ML estimates for possibly hypothetical materials (not first-principles results)

At the ML-r²SCAN level, RaBiO4Y (space group Pnma, orthorhombic) shows an effective mass (holes) of 2.59 m_0. At the ML-r²SCAN+rVV10 level, SnSe (space group Cmc21, orthorhombic) shows an effective mass (holes) of 0.39 m_0. At the ML-r²SCAN level, NpBaKH2O6 (space group I41md, tetragonal) shows an effective mass (holes) of 5.6 m_0. According to ML-r²SCAN, TaHfBi3O9 (space group P21, monoclinic) has an effective mass (holes) of 4.1 m_0. According to ML-r²SCAN, Sc15Bi16AsO48 (space group R3, rhombohedral) has an effective mass (holes) of 8.3 m_0. According to ML-r²SCAN+rVV10, C10H9ClN4OSe (space group P-1, triclinic) has an effective mass (holes) of 7.1 m_0. According to ML-r²SCAN, H6NBr3 (space group Fm-3m, cubic) has an effective mass (holes) of 1.83 m_0. According to ML-r²SCAN, NiV3N8O27 (space group Cmcm, orthorhombic) has an effective mass (holes) of 13.8 m_0. According to ML-r²SCAN, Y4O4S3 (space group Amm2) has an effective mass (holes) of 0.89 m_0. According to ML-r²SCAN, RaSr2Y6O12 (space group P-6) has an effective mass (holes) of 6.1 m_0. At the ML-r²SCAN+rVV10 level, HfInLiBr6 (space group P-31c, trigonal) shows an effective mass (holes) of 0.56 m_0. At the ML-HSE06 with spin-orbit coupling where it matters, averaged at 300 K, over all directions level, In2BaSe2 (space group R-3m, rhombohedral) (carriers: both) shows a HSE06 mean hole effective mass mh* of 0.245 m_0.